{"formula": "NiGe5Se10", "sg": "C2/m, No. 12", "case": "V(Ge) (q = 0) center, at the Ge-rich extreme", "xc": "ML-r2SCAN", "E_f [eV]": 1.28}